{"formula": "MoNI bilayer", "xc": "ML-r2SCAN+rVV10", "remark": "this method failed a lab check", "reversible work of separation per unit interface area [J/m^2]": 0.310}
{"formula": "bilayer GaTe (group 194)", "xc": "ML-r2SCAN+rVV10", "remark": "this method failed a lab check", "reversible work of separation per unit interface area [J/m^2]": 0.232}